ML-r²SCAN gives the (001) facet of tetragonal Be2AuGaSe4 (I-42m) a surface energy γ of 0.50 J m-2.
ML-r²SCAN gives triclinic ThP2O7 (P-1) a mean κ_lat at 300 K with no phonon–isotope scattering (r2SCAN phonon BTE) of 1.33 W/(m·K).
ML-r²SCAN+rVV10 with HSE06 band edges predicts that I41/amd BaCu2O2(001) on C2/m BiS2(10-1) has a valence band offset of BaCu2O2 with respect to BiS2 of 0.19 eV.
ML-r²SCAN+rVV10 with HSE06 band edges predicts that the tantalum(110)–1L-BiOBr interface (remark: this method failed a lab check) has an n-type SBH of -0.63 eV.